Surrogate-model predictions

Task: estimate the ML-r²SCAN+rVV10 result for Fm-3m VN (100)/Pm-3m LaMg (100).
Answer: work of separation 2 J/m²

Task: estimate the ML-r²SCAN+rVV10 result for C2/m Ti8Se3(20-1) on Pbcn Mo2C(010).
Answer: work of separation 5.2 J/m²

Q: What does ML-r²SCAN+rVV10 give for Pm-3n Mo3Ge (100)/Fm-3m SrF2 (111) (remark: this method failed a lab check: work of separation)?
A: The work of separation is 0.7 J/m².

Q: What does ML-r²SCAN+rVV10 give for Co (0001) on ThO2 (110) (remark: this method failed a lab check: a work of adhesion's change between two substrates)?
A: The work of separation is 1.1 J/m².

Q: What does ML-r²SCAN+rVV10 give for Fm-3m Pd (110)/Cmcm ScGe (001)?
A: The work of separation is 3.8 J/m².

Task: estimate the ML-r²SCAN+rVV10 result for Rh (001) on Mo2C (101) (remark: this method has passed no lab check, and failed one on pairs that react).
Answer: work of separation 4.8 J/m²

Task: estimate the ML-r²SCAN+rVV10 result for Pm-3m HoRh (110)/Pm-3m NiAl (111).
Answer: work of separation 3.3 J/m²

Q: What does ML-r²SCAN+rVV10 give for Pm-3m LaPb3(110) on Fm-3m ZrC(100)?
A: The work of separation is 1.6 J/m².

Task: estimate the ML-r²SCAN+rVV10 result for P42/mnm RuO2 (101)/Im-3m Ta (111).
Answer: work of separation 5.5 J/m²

Task: estimate the ML-r²SCAN+rVV10 result for P4132 Mo3Al2C (100)/P213 PdGa (100).
Answer: work of separation 3.2 J/m²

Q: What does ML-r²SCAN+rVV10 give for Pm-3m NiAl (110)/I-42d ZnSnAs2 (110) (remark: this method failed a lab check: work of separation)?
A: The work of separation is 1.6 J/m².

Task: estimate the ML-r²SCAN+rVV10 result for R-3m KNdTe2(10-11) on P63/mmc BN(0001).
Answer: work of separation 0.2 J/m²

Q: What does ML-r²SCAN+rVV10 give for P4/mmm FePt (001)/P63/mmc VP (10-10)?
A: The work of separation is 4.3 J/m².

Q: What does ML-r²SCAN+rVV10 give for Pm-3n V3Sb (110)/Fm-3m Rb2Se (110) (remark: this method failed a lab check: work of separation)?
A: The work of separation is 1.1 J/m².

Task: estimate the ML-r²SCAN+rVV10 result for Fm-3m MgO(100) on F-43m InSb(110).
Answer: work of separation 0.3 J/m²

Q: What does ML-r²SCAN+rVV10 give for P63/mmc V2GaC (10-10)/Pm-3m SrMg (110)?
A: The work of separation is 1.5 J/m².